Estimates from a network trained on simulations for possibly hypothetical materials.

V7Ta8BiO40 (space group #8), Ta vacancy (Va(Ta)) diffusion, ion charge: 2, path: the easiest by ML-r²SCAN on a learned potential's paths → activation barrier for hopping 2.60 eV